Estimated by a model fitted to DFT

We ran ML-predicted r²SCAN+rVV10 on an YGa₂(101̄1)/TaAs₂(201̄) stack and found that its ideal work of separation is 2.1 J/m^2.
We ran ML-predicted r²SCAN+rVV10 on Ta(110) on top of TeO₂(101) (remark: this method failed a lab check: a work of adhesion's change between two substrates) and found that its ideal work of separation is 3.6 J/m^2.
We ran ML-predicted r²SCAN+rVV10 on a WC(112̄0)/SrSn(010) stack and found that its ideal work of separation is 2.2 J/m^2.
We ran ML-predicted r²SCAN+rVV10 on a NbP(103)/ZrPtGe(001) stack and found that its ideal work of separation is 2.8 J/m^2.
When Os(0001) on top of NbN(001) is calculated with ML-predicted r²SCAN+rVV10 (remark: this method has passed no lab check, and failed one on pairs that react), the ideal work of separation is 3.8 J/m^2.
When P6/mmm HfB2(0001) on I-4 BAsO4(100) is calculated with ML-predicted r²SCAN+rVV10 (remark: this method failed a lab check: work of separation), the ideal work of separation is 4.5 J/m^2.
When a Nb(100)/Pt₂Ge₃(001) stack is calculated with ML-predicted r²SCAN+rVV10, the ideal work of separation is 3.9 J/m^2.
We ran ML-predicted r²SCAN+rVV10 on a SnSe(010) [Cmcm]/ZnGa₂O₄(100) stack and found that its ideal work of separation is 0.9 J/m^2.
When a Pt₂Si(100)/BaNb₂O₆(001) stack is calculated with ML-predicted r²SCAN+rVV10 (remark: this method failed a lab check: work of separation), the ideal work of separation is 1.1 J/m^2.
We ran ML-predicted r²SCAN+rVV10 on I41/amd Sn(110) on P-3m1 Ag2F(01-11) and found that its ideal work of separation is 1.3 J/m^2.
When a ScPt₃(110)/SrGd₂O₄(001) stack is calculated with ML-predicted r²SCAN+rVV10 (remark: this method failed a lab check: work of separation), the ideal work of separation is 1.7 J/m^2.
We ran ML-predicted r²SCAN+rVV10 on an α-W(110)/SrBr₂(100) stack (remark: this method failed a lab check: work of separation) and found that its ideal work of separation is 0.8 J/m^2.
We ran ML-predicted r²SCAN+rVV10 on Pnma PtSi(101) on C2/c CaGa4O7(110) (remark: this method failed a lab check: work of separation) and found that its ideal work of separation is 1.6 J/m^2.
When a FeNi(100)/CoSn₂(101) stack is calculated with ML-predicted r²SCAN+rVV10, the ideal work of separation is 2.9 J/m^2.
We ran ML-predicted r²SCAN+rVV10 on P4/nmm CuMnAs(100) on R-3m Y2C(10-14) and found that its ideal work of separation is 2.1 J/m^2.
When a W₂B(101)/CaTiO₃(001) stack is calculated with ML-predicted r²SCAN+rVV10 (remark: this method failed a lab check: work of separation), the ideal work of separation is 2.3 J/m^2.
When a TaNi₂(001)/Ag₂BaS₂(0001) stack is calculated with ML-predicted r²SCAN+rVV10 (remark: this method failed a lab check: work of separation), the ideal work of separation is 1.9 J/m^2.
We ran ML-predicted r²SCAN+rVV10 on Cr(110) on B-ended MoB2(0001) (rhombohedral MoB2 structure) (remark: this method has passed no lab check, and failed one on pairs that react) and found that its ideal work of separation is 4.8 J/m^2.
We ran ML-predicted r²SCAN+rVV10 on P63/mcm Sc5Ge3(0001) on R-3 ZnGeO3(0001) (remark: this method failed a lab check: work of separation) and found that its ideal work of separation is 2.7 J/m^2.
We ran ML-predicted r²SCAN+rVV10 on a BeS(100)/AlN(101̄0) stack and found that its ideal work of separation is 2.1 J/m^2.
We ran ML-predicted r²SCAN+rVV10 on Au(001) on top of corundum-structured In₂O₃(011̄2) (remark: this method failed a lab check: a work of adhesion's change between two substrates) and found that its ideal work of separation is 1.3 J/m^2.
When a Mg₃NF₃(100)/TiNiSn(100) stack is calculated with ML-predicted r²SCAN+rVV10, the ideal work of separation is 1.4 J/m^2.
We ran ML-predicted r²SCAN+rVV10 on a VRh₃(111)/Bi₂Te₃(0001) stack (remark: this method failed a lab check: work of separation) and found that its ideal work of separation is 1.4 J/m^2.
We ran ML-predicted r²SCAN+rVV10 on a NiBr₂(0001)/BaSnF₆(112̄0) stack and found that its ideal work of separation is 0.2 J/m^2.